Surrogate-model predictions

Q: What does ML-r2SCAN give for the barium–vacancy pair moving on the indium sublattice in In2O3 (diindium trioxide) (space group Ia-3) (bixbyite, -4 charge state)?
A: The migration barrier is 2.47 eV.

Q: What does estimated HSE06 give for interstitial gold diffusion in CaF2 (calcium difluoride) (space group Fm-3m) (fluorite-type, -1 charge state)?
A: The migration barrier is 1.2 eV.

Task: estimate the ML-HSE06 result for interstitial tungsten diffusion in ZnTe (zinc telluride) (space group F-43m) (zinc-blende, +1 charge state).
Answer: migration barrier 1.27 eV

Q: What does surrogate HSE06 give for the chlorine–vacancy pair moving on the nitrogen sublattice in Si2N2O (disilicon dinitride oxide) (space group Cmc21) (orthorhombic, +3 charge state)?
A: The migration barrier is 4.69 eV.

Task: estimate the ML-predicted r2SCAN result for the lithium–vacancy pair moving on the germanium sublattice in Ge (germanium) (space group Fd-3m) (diamond-cubic, +1 charge state).
Answer: migration barrier 1.03 eV

Q: What does ML-estimated r2SCAN give for Si migration by the interstitial mechanism in LiTaO3 (space group R3c) (rhombohedral, charge +4)?
A: The migration barrier is 2.45 eV.

Task: estimate the surrogate r2SCAN result for interstitial helium diffusion in Au (gold) (space group Fm-3m) (fcc).
Answer: migration barrier 0.21 eV

Task: estimate the ML-estimated r2SCAN result for the ruthenium–vacancy pair moving on the nitrogen sublattice in TiN (titanium(III) nitride) (space group Fm-3m) (rock-salt).
Answer: migration barrier 3.9 eV

Task: estimate the estimated r2SCAN result for As migration by the interstitial mechanism in GeO2 (space group P3121) (α-quartz, charge +1).
Answer: migration barrier 0.98 eV

Task: estimate the surrogate r2SCAN result for the zirconium–vacancy pair moving on the titanium sublattice in TiC (titanium(IV) carbide) (space group Fm-3m) (rock-salt).
Answer: migration barrier 5.16 eV

Q: What does estimated r2SCAN give for the copper–vacancy pair moving on the boron sublattice in BN (boron nitride) (space group F-43m) (zinc-blende, -5 charge state)?
A: The migration barrier is 2.87 eV.

Task: estimate the surrogate r2SCAN result for the tin–vacancy pair moving on the zinc sublattice in ZnS (zinc monosulfide) (space group F-43m) (zinc-blende, neutral).
Answer: migration barrier 1.64 eV

Q: What does surrogate r2SCAN give for interstitial silicon diffusion in Al2O3 (aluminum(III) oxide) (space group R-3c) (corundum, +2 charge state)?
A: The migration barrier is 2.6 eV.

Task: estimate the ML-predicted HSE06 result for the vanadium–vacancy pair moving on the silicon sublattice in SiC (carborundum) (space group F-43m) (3C, +2 charge state).
Answer: migration barrier 6.13 eV

Task: estimate the ML-estimated HSE06 result for the tungsten–vacancy pair moving on the gallium sublattice in GaSb (gallium(III) antimonide) (space group F-43m) (zinc-blende, +1 charge state).
Answer: migration barrier 2 eV

Q: What does ML-r2SCAN give for the hafnium–vacancy pair moving on the nickel sublattice in Ni (nickel) (space group Fm-3m) (fcc)?
A: The migration barrier is 1.36 eV.

Q: What does estimated r2SCAN give for interstitial iron diffusion in BeO (beryllium monoxide) (space group P63mc) (wurtzite, +1 charge state)?
A: The migration barrier is 0.98 eV.

Q: What does ML-predicted HSE06 give for the selenium–vacancy pair moving on the carbon sublattice in C (carbon) (space group Fd-3m) (diamond-cubic, -1 charge state)?
A: The migration barrier is 8.84 eV.

Task: estimate the surrogate HSE06 result for interstitial nitrogen diffusion in ordered Hf0.5Zr0.5O2 (space group Pc) (ordered ferroelectric, +5 charge state).
Answer: migration barrier 1.22 eV

Task: estimate the ML-r2SCAN result for the tantalum–vacancy pair moving on the scandium sublattice in Sc2O3 (scandium sesquioxide) (space group Ia-3) (bixbyite, -1 charge state).
Answer: migration barrier 3.3 eV

Task: estimate the ML-estimated r2SCAN result for interstitial tin diffusion in TiO2 (titanium(IV) oxide) (space group I41/amd) (anatase, +2 charge state).
Answer: migration barrier 1.19 eV

Task: estimate the ML-estimated HSE06 result for interstitial carbon diffusion in CdTe (cadmium(II) telluride) (space group F-43m) (zinc-blende, -2 charge state).
Answer: migration barrier 1 eV

Q: What does ML-estimated r2SCAN give for interstitial carbon diffusion in YOF (yttrium oxide fluoride) (space group R-3m) (rhombohedral, neutral)?
A: The migration barrier is 1.61 eV.

Q: What does estimated r2SCAN give for interstitial calcium diffusion in LaAlO3 (lanthanum aluminium oxide) (space group R-3c) (rhombohedral, +2 charge state)?
A: The migration barrier is 1.49 eV.

Task: estimate the ML-estimated r2SCAN result for interstitial manganese diffusion in ordered Si0.5Ge0.5 (space group F-43m) (ordered zinc-blende, +2 charge state).
Answer: migration barrier 0.74 eV

Task: estimate the ML-predicted HSE06 result for interstitial hafnium diffusion in ZnSe (zinc monoselenide) (space group F-43m) (zinc-blende, +2 charge state).
Answer: migration barrier 1.35 eV

Task: estimate the ML-HSE06 result for Se migration by the vacancy mechanism in ZnO (space group P63mc) (wurtzite, on O's site, paired with a vacancy of O, charge 0).
Answer: migration barrier 2.92 eV

Task: estimate the ML-predicted r2SCAN result for the phosphorus–vacancy pair moving on the arsenic sublattice in GaAs (gallium monoarsenide) (space group F-43m) (zinc-blende, -3 charge state).
Answer: migration barrier 2.76 eV

Task: estimate the ML-estimated r2SCAN result for W migration by the vacancy mechanism in GaN (space group P63mc) (wurtzite, on Ga's site, paired with a vacancy of Ga, charge 0).
Answer: migration barrier 2.87 eV

Task: estimate the ML-predicted r2SCAN result for the bromine–vacancy pair moving on the silicon sublattice in Si (elemental silicon) (space group Fd-3m) (diamond-cubic, +2 charge state).
Answer: migration barrier 2.12 eV

Task: estimate the ML-estimated r2SCAN result for interstitial calcium diffusion in ZrSiO4 (zirconium(IV) silicate) (space group I41/amd) (zircon-type, +2 charge state).
Answer: migration barrier 0.25 eV

Q: What does ML-predicted r2SCAN give for the yttrium–vacancy pair moving on the tin sublattice in SnO2 (tin(IV) oxide) (space group P42/mnm) (rutile, -5 charge state)?
A: The migration barrier is 2.72 eV.